Output of a DFT surrogate for known or invented materials.

Formula & Functional & Remark & Estimated Tauc gap [eV] \\
\hline
amorphous La55Al37Ta8 oxide & ML-r2SCAN with HSE06's shift & a learned potential made the glass; this method failed a lab check & 5.39 \\
amorphous Sn76Mg21Ga3 oxide & ML-r2SCAN with HSE06's shift & a learned potential made the glass; this method failed a lab check & 2.49 \\
amorphous germanium-arsenic-selenium (48 at.% Ge, 31 at.% As and 21 at.% Se) & ML-r2SCAN with HSE06's shift & a learned potential made the glass; this method failed a lab check & 0.54 \\
amorphous Mo45K42P10B3 oxide & ML-r2SCAN with HSE06's shift & a learned potential made the glass; this method failed a lab check & 4.39 \\